ML-DD-RSH-CAM gives N at the O position in monoclinic lithium peroxide (C2/m) (remark: further charges may be stable) a (0/1−) acceptor level above the valence band of 5.87 eV.